# Values estimated by a neural network for known or invented materials (not first-principles results)

ML-r2SCAN predicts that La3HfMg12Ru4 (P21) has a formation energy of -0.15 eV per atom.
ML-r2SCAN predicts that MnZn2Fe3Cu6Ni27 (P4/mmm) has a formation energy of -0.06 eV per atom.
ML-r2SCAN+rVV10 gives KLuGeS3 (P21/m) a formation energy of -1.52 eV per atom.
ML-r2SCAN predicts that Th2CoSi3 (Fmmm) has a formation energy of -0.77 eV per atom.
ML-r2SCAN gives LaAg2Pd3 (P6/mmm) a formation energy of -0.50 eV per atom.
ML-r2SCAN predicts that Ba2GeZr2 (Immm) has a formation energy of -0.22 eV per atom.
ML-r2SCAN+rVV10 gives Ba3LaPd (Pmn21) a formation energy of -0.23 eV per atom.
ML-r2SCAN predicts that Ra4CuAsS3 (P4/nmm) has a formation energy of -1.73 eV per atom.
ML-HSE06 predicts that ScTaO4 (P2/c) has a formation energy of -3.35 eV per atom.
ML-r2SCAN+rVV10 predicts that ordered K0.125Rb0.375Na0.5Br (P42/mmc) has a formation energy of -1.88 eV per atom.
ML-r2SCAN predicts that CeMnRuGe2 (I-4m2) has a formation energy of -0.65 eV per atom.
ML-r2SCAN+rVV10 predicts that S2Se (P-3m1) has a formation energy of 0.24 eV per atom.
ML-r2SCAN gives ScHfW3C5 (Pmma) a formation energy of -0.45 eV per atom.
ML-r2SCAN predicts that Ta5Au (P4/mmm) has a formation energy of -0.05 eV per atom.
ML-r2SCAN+rVV10 predicts that Cu2HgSn2O4 (P21/c) has a formation energy of -1.10 eV per atom.
ML-r2SCAN+U predicts that Fe2(SeO3)2·H2O (P21/c) has a formation energy of -1.20 eV per atom.